Estimates from a network trained on simulations for possibly hypothetical materials (not calculations)

When tungsten bismuth oxide glass (Bi/(W+Bi) = 0.24) is calculated with ML-r2SCAN+rVV10 (remark: a learned potential made the glass), the ρ is 6.23 g/cm^3.
We ran ML-r2SCAN+rVV10 on AlNbO4 (P2/c) and found that its K0 is 225 GPa.
We ran ML-r2SCAN meta-GGA on Ba2Sc5In3O2 (Pmmn) and found that its heat of formation is -1.41 eV per atom.
We ran ML-r2SCAN+rVV10 on La₃GeAs₃Se₁₂S₂ (P2₁/m, #11) and found that its heat of formation is -0.94 eV per atom.